{"compound": "LiCo3Ru4", "space_group": "I4/mmm, no. 139", "method": "ML-r²SCAN", "heat of formation [eV/atom]": 0.2}
{"compound": "ScNi2Si2", "space_group": "I4/mmm", "method": "ML-r²SCAN", "bulk modulus [GPa]": 158}
{"compound": "Sr2CaSn6N6", "space_group": "R-3, no. 148", "method": "ML-r²SCAN", "effective mass of holes [m_0]": 0.7}
{"compound": "cadmium orthogermanate", "space_group": "Fddd, no. 70", "system": "bromine at the oxygen position (Br_O)", "method": "ML-HSE06", "remark": "further charges may be stable", "(0/-) thermodynamic transition level above the valence band edge [eV]": 3.1}
{"compound": "Y3Au2 on Ge(001)", "method": "ML-r2SCAN with HSE06 band edges", "remark": "this method failed a lab check", "n-type SBH [eV]": 0.3}
{"compound": "Fd-3m Ge(100)/Fm-3m NbC(100) interface", "method": "ML-r2SCAN+rVV10", "remark": "this method failed a lab check", "work of separation W_sep [J m⁻²]": 1.5}
{"compound": "La4N2Se3(100) slab", "space_group": "Pnnm, no. 58", "system": "from the bulk band edges", "method": "ML-HSE06", "E_vac − E_VBM [eV]": 5.0}
{"compound": "Cd3Sn5Hg2Sb10(101) slab", "space_group": "I-42d, no. 122", "method": "ML-r2SCAN+rVV10", "E_surf [J m⁻²]": 0.5}
{"compound": "double-layer ZnGa2S4", "method": "ML-r2SCAN+rVV10", "remark": "this method failed a lab check", "ideal work of separation [J m⁻²]": 0.38}
{"compound": "glassy Ge–Si–Te (5 at.% Ge, 31 at.% Si and 64 at.% Te)", "method": "ML-r2SCAN+D3", "remark": "a learned potential made the glass", "estimated bandgap without tail states [eV]": 1.3}
{"compound": "Fe3NiGe6RhS(001) slab", "space_group": "Imm2, no. 44", "method": "ML-RPBE", "DFT-RPBE adsorption energy E_ads of H [eV]": -0.1}
{"compound": "Cr(110)/rutile-structured GeO2(110)", "method": "ML-r2SCAN+rVV10", "remark": "this method failed a lab check", "work of separation W_sep [J m⁻²]": 2.3}